Surrogate-model predictions

Ca substituting for Hf as a nearest neighbour of I occupying one O site in monoclinic HfO2 was studied in surrogate HSE06, where its stabilization energy of the pair in Ca_Hf(0) + I_O(+1) → Ca_Hf–I_O(+1) equals 2.3 eV. The 1NN complex of the Ti_Si substitutional defect with Se on the Si sublattice in 4H-SiC was studied in ML-predicted HSE06, where its binding energy of the complex formed via Se_Si(+1) + Ti_Si(0) → Se_Si–Ti_Si(+1) equals 0.3 eV. A nearest-neighbor pair of Ga in place of one Si atom and Al at a Si site in silicon was studied in ML-predicted HSE06, where its binding energy for all-neutral constituents equals 0.6 eV. Within estimated HSE06, a nearest-neighbor pair of an extra, interstitial oxygen atom and strontium at a hafnium site in HfZrO4 [Pc] (an ordered alloy) is found to have a pair binding energy at total charge -4 of 0.18 eV.